Machine-learning estimates, not calculations

Q: What does ML-predicted HSE06 hybrid DFT give for Cd on Si's site next to interstitial H in ZrSiO4 (I41/amd)?
A: The binding energy (positive if they attract) (Cd_Si(-2) + H_i(+1) → Cd_Si–H_i(-1)) is 1.42 eV.

Q: What does ML-estimated HSE06 hybrid DFT give for the F_N–Mo_Ga pair in gallium nitride GaN?
A: The binding energy (positive if they attract) (F_N(+2) + Mo_Ga(+2) → F_N–Mo_Ga(+4)) is -1.79 eV.

Task: estimate the ML-estimated HSE06 hybrid DFT result for the Cl_Ge–Fe_i pair in Ge.
Answer: binding energy (positive if they attract) (between neutral defects) 1.1 eV

Task: estimate the ML-estimated HSE06 hybrid DFT result for the Li_i–Si_i pair in Si.
Answer: binding energy (positive if they attract) (Li_i(+1) + Si_i(0) → Li_i–Si_i(+1)) 0.66 eV

Q: What does ML-HSE06 hybrid DFT give for Pt on Si's site next to interstitial Na in 4H-SiC (P63mc)?
A: The binding energy (positive if they attract) (Fermi level at mid-gap) is 0.88 eV.

Q: What does surrogate HSE06 hybrid DFT give for Ca on In's site next to Si on Ga's site in InGaZnO4 (P2/m) (an ordered alloy)?
A: The binding energy (positive if they attract) (Ca_In(0) + Si_Ga(+1) → Ca_In–Si_Ga(+1)) is 0.21 eV.

Task: estimate the estimated HSE06 hybrid DFT result for Te on O's site next to interstitial Cu in alpha-Al2O3 (R-3c).
Answer: binding energy (positive if they attract) (Te_O(0) + Cu_i(-1) → Te_O–Cu_i(-1)) 1.03 eV

Q: What does surrogate HSE06 hybrid DFT give for the Lu_Hf–Mo_Hf pair in monoclinic HfO2 (P2_1/c)?
A: The binding energy (positive if they attract) (Fermi level at the conduction band's bottom) is -0.44 eV.

Task: estimate the ML-estimated HSE06 hybrid DFT result for the Be_B–Zr_B pair in h-BN.
Answer: binding energy (positive if they attract) (Be_B(-1) + Zr_B(0) → Be_B–Zr_B(-1)) 0.38 eV

Task: estimate the surrogate HSE06 hybrid DFT result for C on Si's site next to interstitial K in β-Si3N4 (P63/m).
Answer: binding energy (positive if they attract) (Fermi level at the conduction band's bottom) 2.11 eV

Q: What does ML-predicted HSE06 hybrid DFT give for Li on Mg's site next to Sn on Mg's site in MgO (Fm-3m)?
A: The binding energy (positive if they attract) (Li_Mg(-1) + Sn_Mg(+2) → Li_Mg–Sn_Mg(+1)) is 0.97 eV.

Q: What does ML-estimated HSE06 hybrid DFT give for the F_Sb–Zn_Ga pair in gallium antimonide GaSb?
A: The binding energy (positive if they attract) (F_Sb(0) + Zn_Ga(-1) → F_Sb–Zn_Ga(-1)) is 0.41 eV.

Q: What does ML-predicted HSE06 hybrid DFT give for Mg on Zn's site next to interstitial Cr in wurtzite ZnO (P63mc)?
A: The binding energy (positive if they attract) (between neutral defects) is 0 eV.

Task: estimate the ML-predicted HSE06 hybrid DFT result for the Be_Hf–Be_Hf pair in hafnium zirconium oxide HfZrO4 (Pc) (alloy in an ordered configuration).
Answer: binding energy (positive if they attract) (Be_Hf(0) + Be_Hf(0) → Be_Hf–Be_Hf(0)) 2.16 eV

Task: estimate the surrogate HSE06 hybrid DFT result for the C_Ga–O_i pair in β-Ga2O3 (C2/m).
Answer: binding energy (positive if they attract) (C_Ga(+1) + O_i(+1) → C_Ga–O_i(+2)) 0.86 eV

Task: estimate the estimated HSE06 hybrid DFT result for the Ge_Ga–Ti_Ga pair in gallium arsenide GaAs.
Answer: binding energy (positive if they attract) (Ge_Ga(+1) + Ti_Ga(0) → Ge_Ga–Ti_Ga(+1)) -0.01 eV

Task: estimate the ML-estimated HSE06 hybrid DFT result for the Be_Si–V_O pair in α-quartz SiO2.
Answer: binding energy (positive if they attract) (Be_Si(-1) + v_O(+2) → Be_Si–v_O(+1)) 4.19 eV

Task: estimate the ML-predicted HSE06 hybrid DFT result for the Cu_Zr–Be_i pair in monoclinic ZrO2.
Answer: binding energy (positive if they attract) (Cu_Zr(0) + Be_i(+2) → Cu_Zr–Be_i(+2)) 0.88 eV

Q: What does estimated HSE06 hybrid DFT give for the Be_In–Ta_In pair in bixbyite In2O3 (Ia-3)?
A: The binding energy (positive if they attract) (Be_In(0) + Ta_In(+2) → Be_In–Ta_In(+2)) is 0.38 eV.